Q: What does ML-HSE06 + SOC give for In0.625Ga0.375As0.5625Sb0.4375/In0.9375Al0.0625As0.4375P0.5625, coherently strained to (001)-oriented GaSb?
A: The predicted E_g(second layer) is 0.71 eV.

Q: What does ML-HSE06 + SOC give for ZnTe/Ga0.5625In0.4375As, coherently strained to (110)-oriented GaAs?
A: The predicted E_g(second layer) is 0.82 eV.

Task: estimate the ML-HSE06 + SOC result for Ga0.75In0.25As/In0.5Ga0.5As0.625P0.375, coherently strained to (110)-oriented Ge.
Answer: predicted E_g(second layer) 1.19 eV

Task: estimate the ML-HSE06 + SOC result for InAs/Si0.0625Ge0.9375 on GaSb(001).
Answer: predicted E_g(second layer) 0.140 eV

Q: What does ML-HSE06 + SOC give for Ga0.75In0.25As/CdSe, coherently strained to (001)-oriented Hg0.625Cd0.375S?
A: The predicted E_g(second layer) is 1.33 eV.

Task: estimate the ML-HSE06 + SOC result for Cd0.9375Zn0.0625Te/In0.125Al0.8125Ga0.0625Sb, coherently strained to (110)-oriented MgSe0.1875Te0.8125.
Answer: predicted E_g(second layer) 1.20 eV

Q: What does ML-HSE06 + SOC give for In0.0625Al0.75Ga0.1875N/Ga0.25Al0.75N, coherently strained to (0001)-oriented GaN?
A: The predicted E_g(second layer) is 4.46 eV.

Task: estimate the ML-HSE06 + SOC result for Al0.3125Ga0.6875As0.9375P0.0625/GaP0.25As0.75, coherently strained to (110)-oriented GaAs.
Answer: predicted E_g(second layer) 1.46 eV

Q: What does ML-HSE06 + SOC give for Ga0.9375Al0.0625As/Al0.375Ga0.625As0.8125P0.1875, coherently strained to (001)-oriented Si0.875Ge0.125?
A: The predicted E_g(second layer) is 1.60 eV.

Task: estimate the ML-HSE06 + SOC result for Ga0.5In0.5P/Ga0.5625In0.4375P, coherently strained to (001)-oriented Al0.8125Ga0.1875As.
Answer: predicted E_g(second layer) 1.94 eV

Q: What does ML-HSE06 + SOC give for In0.6875Al0.3125As0.125Sb0.875/InP0.4375As0.5625, coherently strained to (001)-oriented InP?
A: The predicted E_g(second layer) is 0.78 eV.

Q: What does ML-HSE06 + SOC give for GaSb/Ga0.375Al0.625Sb, coherently strained to (001)-oriented InP?
A: The predicted E_g(second layer) is 0.97 eV.

Task: estimate the ML-HSE06 + SOC result for Ge0.9375Sn0.0625/In0.625Ga0.375P on GaAs(001).
Answer: predicted E_g(second layer) 1.72 eV

Q: What does ML-HSE06 + SOC give for Hg0.5Zn0.5Se/In0.125Al0.875As0.75P0.25 on AlAs(001)?
A: The predicted E_g(second layer) is 2.01 eV.

Task: estimate the ML-HSE06 + SOC result for Al0.6875Ga0.3125As0.875Sb0.125/Zn0.875Mg0.125Se on Ge(110).
Answer: predicted E_g(second layer) 2.44 eV

Task: estimate the ML-HSE06 + SOC result for Ga0.1875In0.8125As/Al0.375Ga0.625As0.375Sb0.625, coherently strained to (110)-oriented In0.25Ga0.75As.
Answer: predicted E_g(second layer) 0.99 eV

Task: estimate the ML-HSE06 + SOC result for Cd0.0625Zn0.9375Te/Al0.0625Ga0.9375As0.375Sb0.625, coherently strained to (001)-oriented In0.75Al0.25As.
Answer: predicted E_g(second layer) 0.605 eV

Task: estimate the ML-HSE06 + SOC result for ZnTe0.625Se0.375/MgTe0.75Se0.25, coherently strained to (001)-oriented Cd0.5625Mg0.4375Te.
Answer: predicted E_g(second layer) 2.62 eV

Q: What does ML-HSE06 + SOC give for ZnSe/In0.3125Ga0.6875As0.3125P0.6875 on GaAs(001)?
A: The predicted E_g(second layer) is 1.67 eV.

Task: estimate the ML-HSE06 + SOC result for In0.125Ga0.875As/AlAs on AlP(001).
Answer: predicted E_g(second layer) 1.63 eV

Task: estimate the ML-HSE06 + SOC result for In0.125Al0.6875Ga0.1875N/In0.1875Al0.625Ga0.1875N, coherently strained to (0001)-oriented GaN.
Answer: predicted E_g(second layer) 3.63 eV

Task: estimate the ML-HSE06 + SOC result for Si0.3125Ge0.65625Sn0.03125/Ge0.46875Si0.53125, coherently strained to (001)-oriented GaP0.75Sb0.25.
Answer: predicted E_g(second layer) 0.95 eV

Q: What does ML-HSE06 + SOC give for Al0.9375In0.0625Sb/In0.8125Ga0.1875As0.5P0.5, coherently strained to (001)-oriented In0.25Al0.75As?
A: The predicted E_g(second layer) is 0.96 eV.

Q: What does ML-HSE06 + SOC give for Ga0.8125In0.1875As/Al0.3125Ga0.6875As0.75Sb0.25, coherently strained to (001)-oriented GaAs?
A: The predicted E_g(second layer) is 1.36 eV.

Q: What does ML-HSE06 + SOC give for Ge/In0.125Al0.375Ga0.5As on Ge(001)?
A: The predicted E_g(second layer) is 1.62 eV.

Q: What does ML-HSE06 + SOC give for Al0.75In0.25N/In0.25Al0.4375Ga0.3125N, coherently strained to (0001)-oriented AlN?
A: The predicted E_g(second layer) is 2.94 eV.

Task: estimate the ML-HSE06 + SOC result for In0.625Al0.375As0.4375Sb0.5625/MgTe0.125Se0.875, coherently strained to (110)-oriented InAs.
Answer: predicted E_g(second layer) 2.95 eV

Q: What does ML-HSE06 + SOC give for Ga0.6875In0.3125As/Ga0.6875In0.3125P, coherently strained to (001)-oriented GaAs?
A: The predicted E_g(second layer) is 1.96 eV.

Task: estimate the ML-HSE06 + SOC result for Ga0.9375In0.0625Sb/Al0.5625In0.4375As, coherently strained to (001)-oriented GaAs0.6875Sb0.3125.
Answer: predicted E_g(second layer) 1.61 eV

Task: estimate the ML-HSE06 + SOC result for Ga0.375Al0.625As/In0.0625Ga0.9375As0.75P0.25, coherently strained to (001)-oriented GaAs.
Answer: predicted E_g(second layer) 1.43 eV

Q: What does ML-HSE06 + SOC give for In0.1875Al0.1875Ga0.625As/Al0.3125In0.6875As, coherently strained to (001)-oriented InP?
A: The predicted E_g(second layer) is 1.00 eV.

Task: estimate the ML-HSE06 + SOC result for Ge0.84375Si0.15625/In0.9375Al0.0625As0.125P0.875, coherently strained to (001)-oriented Ge.
Answer: predicted E_g(second layer) 1.39 eV